Q: What does ML-r2SCAN meta-GGA give for Ba4TiNb9O18 [P4/mmm]?
A: The average phonon frequency ⟨ω⟩ is 320 cm-1.

Task: estimate the ML-r2SCAN meta-GGA result for KLi2Sb [Fm-3m].
Answer: average phonon frequency ⟨ω⟩ 184 cm-1

Task: estimate the ML-r2SCAN+U+rVV10 result for Co(AsF3)2(AsF6)2 [P21/c].
Answer: average phonon frequency ⟨ω⟩ 318 cm-1

Q: What does ML-r2SCAN+U give for Ruddlesden-Popper Sr2MnO4?
A: The average phonon frequency ⟨ω⟩ is 315 cm-1.

Q: What does ML-r2SCAN+U give for BiCoTcO6 [P312]?
A: The average phonon frequency ⟨ω⟩ is 339 cm-1.

Q: What does ML-r2SCAN meta-GGA give for SrZnF4 [I41/a]?
A: The average phonon frequency ⟨ω⟩ is 230 cm-1.

Task: estimate the ML-r2SCAN meta-GGA result for KBiNb2O7 [P-1].
Answer: average phonon frequency ⟨ω⟩ 327 cm-1

Task: estimate the ML-r2SCAN+rVV10 result for HgC3NH4F2 [P-1].
Answer: average phonon frequency ⟨ω⟩ 973 cm-1